# Output of a DFT surrogate for real and hypothetical materials (not first-principles results)

Calculations on the interface between Pt3Sn(111) and C(001) (diamond type) with ML-r2SCAN+rVV10 with HSE06 band edges yield an electron injection barrier of 4.55 eV. With ML-r2SCAN+rVV10 with HSE06 band edges, we obtain for the interface between Na(110) and antifluorite-structured Li2O(111) an electron injection barrier of 3.81 eV. With ML-r2SCAN+rVV10 with HSE06 band edges, we obtain for the interface between Sr(111) and rock salt-structured CaO(110) an electron injection barrier of 1.17 eV. With ML-r2SCAN+rVV10 with HSE06 band edges, we obtain for Ga(010) on AlF3(10−10) (rhombohedral trifluoride structure) an electron injection barrier of 2.77 eV. Calculations on the interface between Pt3Sn(111) and olivine-structured Mg2SiO4(100) with ML-r2SCAN+rVV10 with HSE06 band edges yield an electron injection barrier of 3.89 eV. With ML-r2SCAN+rVV10 with HSE06 band edges, we obtain for the interface between Tl(0001) and X1 oxyorthosilicate-structured La2SiO5(100) an electron injection barrier of 2.51 eV. Calculations on the interface between Al3Sc(111) and In2O3(0001) (corundum type) with ML-r2SCAN+rVV10 with HSE06 band edges yield an electron injection barrier of -0.72 eV. With ML-r2SCAN+rVV10 with HSE06 band edges, we obtain for the interface between Ta(110) and rutile-structured SnO2(101) an electron injection barrier of -0.31 eV. Calculations on the interface between Ta(110) and wolframite-structured MgWO4(−111) with ML-r2SCAN+rVV10 with HSE06 band edges yield an electron injection barrier of 0.72 eV. Calculations on the interface between Ag(111) and monazite-structured LaPO4(010) with ML-r2SCAN+rVV10 with HSE06 band edges yield an electron injection barrier of 3.60 eV. Calculations on the interface between Pt3Sn(111) and rutile-structured MgF2(101) with ML-r2SCAN+rVV10 with HSE06 band edges yield an electron injection barrier of 3.74 eV. Calculations on Fe(110) on Sr-ended SrSnO3(010) (orthorhombic perovskite structure) with ML-r2SCAN+rVV10 with HSE06 band edges yield an electron injection barrier of 0.02 eV.